At the ML-r2SCAN meta-GGA level, Sb2O8SeMo (P-1) shows a spacing of the two lowest CBs of 0.14 eV.
At the ML-r2SCAN meta-GGA level, C8H6Cd2I4N4 (P2_1/c) shows a spacing of the two lowest CBs of 0.00 eV.
At the ML-r2SCAN meta-GGA level, ZnMg15S16 (P4/mmm) shows a spacing of the two lowest CBs of 0.31 eV.
According to ML-r2SCAN+rVV10, RbNa5LiTl3I10 (P-1) has a spacing of the two lowest CBs of 0.30 eV.
At the ML-r2SCAN meta-GGA level, V2SnCaO8 (C2/m) shows a spacing of the two lowest CBs of 0.33 eV.
At the ML-r2SCAN+rVV10 level, HgK2Ge4Se4S6 (I-42m) shows a spacing of the two lowest CBs of 0.28 eV.
According to ML-r2SCAN+rVV10, CeAcN2Br (P21/m) has a spacing of the two lowest CBs of 0.03 eV.
According to ML-r2SCAN meta-GGA, LaAgCu2F8 (Cmc21) has a spacing of the two lowest CBs of 0.03 eV.
According to ML-r2SCAN+rVV10, C13H9ClAs2O4 (P-1) has a spacing of the two lowest CBs of 0.04 eV.
According to ML-r2SCAN+rVV10, AlAgSrTe3 (P2_1/m) has a spacing of the two lowest CBs of 0.39 eV.
At the ML-r2SCAN meta-GGA level, Li6O5PI (F-43m) shows a spacing of the two lowest CBs of 1.74 eV.
At the ML-r2SCAN+rVV10 level, V2WSe4S2 (Pmc21) shows a spacing of the two lowest CBs of 0.09 eV.
At the ML-r2SCAN meta-GGA level, Be2AgNaCl6 (C2/c) shows a spacing of the two lowest CBs of 1.04 eV.
According to ML-r2SCAN meta-GGA, Sn3Sc4O12 (P1) has a spacing of the two lowest CBs of 0.91 eV.
According to ML-r2SCAN+rVV10, K2Na3I5 (C2/m) has a spacing of the two lowest CBs of 1.06 eV.
According to ML-r2SCAN meta-GGA, W2Ag2S7 (C2/m) has a spacing of the two lowest CBs of 0.20 eV.
At the ML-r2SCAN+rVV10 level, Sn2Sr2AsP3 (C2) shows a spacing of the two lowest CBs of 0.29 eV.
At the ML-r2SCAN meta-GGA level, CsAsC2O6 (Pmm2) shows a spacing of the two lowest CBs of 0.04 eV.
At the ML-r2SCAN+rVV10 level, InTlBr6 (C2) shows a spacing of the two lowest CBs of 2.15 eV.
At the ML-r2SCAN+rVV10 level, C10H16N2Sn4 (P2_1/c) shows a spacing of the two lowest CBs of 0.02 eV.
According to ML-r2SCAN meta-GGA, MgWO4·H2O (P-1) has a spacing of the two lowest CBs of 0.07 eV.
According to ML-r2SCAN+rVV10, C10H13Nd3O3 (P2_1) has a spacing of the two lowest CBs of 0.05 eV.
According to ML-r2SCAN+rVV10, SnBa2S4 (I-4) has a spacing of the two lowest CBs of 0.45 eV.
At the ML-r2SCAN meta-GGA level, Mo2FeIn4N2O18 (P-1) shows a spacing of the two lowest CBs of 0.15 eV.